Estimates, from a fitted model

Each compound, then its ML-estimated formation enthalpy [eV atom⁻¹]
RhAl4Nd -0.71
Ta6I11 -0.47
Os2Dy6S3O10 -2.84
Pb3Hf5 -0.36
Cu8SnO6 -0.79
Eu0.87Ba0.13O -3.13
Zr2.86N3.88O0.12 -1.79
PdIr3 0.03
CuPS -0.29
Cd7As4 -0.09
BaCuC2O6 -1.91
Al4Sr17 (F-43m) -0.10
B2Mo3O12 -2.09
PtBr2 (R-3m) -0.32
Ba14Si5O24 -3.27
NdNaK2Cl6 (Fm-3m) -2.41